Predictions of a model fitted to DFT for possibly hypothetical materials (not calculations):

hexagonal PdTe(10-10)/orthorhombic PdSe2(001)
functional: ML-r2SCAN+rVV10 with HSE06 band edges
remark: this method failed a lab check
ΦBn: 0.40 eV

cubic TaIr3(111)/hexagonal AlN(10-10), fit 2
functional: ML-r2SCAN+rVV10 with HSE06 band edges
remark: this method failed a lab check
ΦBn: 3.13 eV

Fm-3m Co(111) on P63/mmc Na3P(0001)
functional: ML-r2SCAN+rVV10 with HSE06 band edges
remark: this method failed a lab check
ΦBn: -0.10 eV

cubic Ir(110)/rhombohedral GaF3(0001)
functional: ML-r2SCAN+rVV10 with HSE06 band edges
remark: this method failed a lab check
ΦBn: 2.47 eV

hexagonal La(0001)/cubic CeO2(111)
functional: ML-r2SCAN+rVV10 with HSE06 band edges
remark: this method failed a lab check
ΦBn: 0.70 eV

hexagonal Nb2GaC(0001)/cubic GaP(110)
functional: ML-r2SCAN+rVV10 with HSE06 band edges
remark: this method failed a lab check
ΦBn: 1.01 eV

tetragonal SrNb4O6(001)/cubic ZnTe(100)
functional: ML-r2SCAN+rVV10 with HSE06 band edges
remark: this method failed a lab check
ΦBn: 0.73 eV

tetragonal CoSn2(101)/orthorhombic LaYO3(110)
functional: ML-r2SCAN+rVV10 with HSE06 band edges
remark: this method failed a lab check
ΦBn: 3.17 eV

tetragonal Ti5Si4(101)/cubic SiC2N4(100)
functional: ML-r2SCAN+rVV10 with HSE06 band edges
remark: this method failed a lab check
ΦBn: 2.84 eV

Pnma Cr3C2(001) on P-43m Cu3TaS4(110), fit 2
functional: ML-r2SCAN+rVV10 with HSE06 band edges
remark: this method failed a lab check
ΦBn: 1.07 eV

hexagonal Co(0001)/cubic C(100), fit 4
functional: ML-r2SCAN+rVV10 with HSE06 band edges
remark: this method failed a lab check
ΦBn: 4.34 eV

tetragonal WSi2(101)/tetragonal PbTiO3(100)
functional: ML-r2SCAN+rVV10 with HSE06 band edges
remark: this method failed a lab check
ΦBn: 0.40 eV

orthorhombic LaRh(010)/tetragonal BaMoO4(001)
functional: ML-r2SCAN+rVV10 with HSE06 band edges
remark: this method failed a lab check
ΦBn: 0.59 eV

orthorhombic Hf3AlN(001)/cubic CoCr2O4(110)
functional: ML-r2SCAN+rVV10 with HSE06 band edges
remark: this method failed a lab check
ΦBn: 1.49 eV

cubic Ni(100)/cubic LiCl(100)
functional: ML-r2SCAN+rVV10 with HSE06 band edges
remark: this method failed a lab check
ΦBn: 3.33 eV

orthorhombic PdSi(011)/tetragonal Ba4Sb2O(001)
functional: ML-r2SCAN+rVV10 with HSE06 band edges
remark: this method failed a lab check
ΦBn: 0.34 eV

trigonal Ta2C(10-10)/trigonal Mg3Nb6O11(11-20)
functional: ML-r2SCAN+rVV10 with HSE06 band edges
remark: this method failed a lab check
ΦBn: 0.54 eV

hexagonal Be(0001)/tetragonal MgTa2O6(100)
functional: ML-r2SCAN+rVV10 with HSE06 band edges
remark: this method failed a lab check
ΦBn: 0.45 eV

orthorhombic ZrGe(001)/tetragonal MgSiAs2(100), fit 3
functional: ML-r2SCAN+rVV10 with HSE06 band edges
remark: this method failed a lab check
ΦBn: 0.86 eV

hexagonal ZrTe(11-20)/orthorhombic GdAlO3(100)
functional: ML-r2SCAN+rVV10 with HSE06 band edges
remark: this method failed a lab check; 4f levels left out
ΦBn: 2.26 eV

Fm-3m TaN(100) on Fm-3m Cs2TeBr6(100)
functional: ML-r2SCAN+rVV10 with HSE06 band edges
remark: this method failed a lab check
ΦBn: 0.82 eV

R-3m PtCoO2(0001) on P-1 Mg2V2O7(001)
functional: ML-r2SCAN+rVV10 with HSE06 band edges
remark: this method failed a lab check
ΦBn: 0.74 eV

P63/mmc Co(0001) on Cmc21 Bi2GeO5(110)
functional: ML-r2SCAN+rVV10 with HSE06 band edges
remark: this method failed a lab check
ΦBn: 0.87 eV

Pm-3m TiRe(111) on P63/mmc WS2(0001)
functional: ML-r2SCAN+rVV10 with HSE06 band edges
remark: this method failed a lab check
ΦBn: 0.60 eV

tetragonal Sn(100)/cubic MgO(100)
functional: ML-r2SCAN+rVV10 with HSE06 band edges
remark: this method failed a lab check
ΦBn: 4.08 eV

orthorhombic FeAl6(111)/tetragonal La2O2Te(103)
functional: ML-r2SCAN+rVV10 with HSE06 band edges
remark: this method failed a lab check
ΦBn: 1.03 eV

tetragonal ZrSiSe(001)/orthorhombic P(010)
functional: ML-r2SCAN+rVV10 with HSE06 band edges
remark: this method failed a lab check
ΦBn: 0.42 eV

monoclinic CoGe(001)/cubic PbSe(100)
functional: ML-r2SCAN+rVV10 with HSE06 band edges
remark: this method failed a lab check
ΦBn: -0.10 eV

P-3m1 Ti2O(01-11) on F-43m InSb(110)
functional: ML-r2SCAN+rVV10 with HSE06 band edges
remark: this method failed a lab check
ΦBn: -0.19 eV

tetragonal TiAl(110)/cubic PbSe(100)
functional: ML-r2SCAN+rVV10 with HSE06 band edges
remark: this method failed a lab check
ΦBn: -0.19 eV

Cmmm Ta5B6(010) on C2/c Nb2O5(100)
functional: ML-r2SCAN+rVV10 with HSE06 band edges
remark: this method failed a lab check
ΦBn: 0.58 eV

Fd-3m ZrW2(110) on I-42d SiO2(101)
functional: ML-r2SCAN+rVV10 with HSE06 band edges
remark: this method failed a lab check
ΦBn: 2.60 eV